These calculated values have been blurred a little, so none is exact.

The approximate DFT-r2SCAN transition level above valence band (-1/-2) for the vacancy-H pair (V_Ga–H_i) in wurtzite GaN is about 1.2 eV.
The approximate HSE06 + SOC data give the hole barrier from the first layer into the second for GaN/Al0.375Ga0.625N on AlN(0001) (remark: this method failed a lab check: barrier for holes) as 0.49 eV.
The value we adopt for the approximate DFT-HSE06 transition level above valence band (0/-1) of Al on Ge's site in alpha-quartz GeO2 (P3121) is 1.31 eV.
Q: What is the approximate DFT-r2SCAN migration barrier (in all three dimensions) for diffusion of interstitial H in fcc Ni (Fm-3m)? A: 0.63 eV.
Q: What is the approximate r2SCAN+rVV10 with HSE06 band edges electron barrier for a Pb(111)/NaF(001) (rock salt type) stack? A: about 4.41 eV.
Our approximate r2SCAN+rVV10 with HSE06 band edges estimate of the valence offset (film less substrate) for Mg2GeO4(110) on KNbO3(010) is -0.49 eV.
The hole barrier from the first layer into the second for the In0.5Al0.5As0.5P0.5/InP interface on InP(110), according to approximate HSE06 + SOC, is 0.23 eV.
The short answer is that the approximate DFT-HSE06 transition level above valence band (+2/0) for C on O's site next to interstitial F in monoclinic ZrO2 (P21/c) (remark: C_O–F_i(+2) can rearrange into a lower defect; C_O–F_i(0) can rearrange into a lower defect; the host may rearrange around C_O–F_i(0); C_O–F_i can rearrange into a lower defect) is 3.35 eV.
Applied to CoW on amorphous HfO2 (remark: a learned potential made the glass), approximate DFT-r2SCAN gives the unrelaxed work of separation as 2.13 J/m².
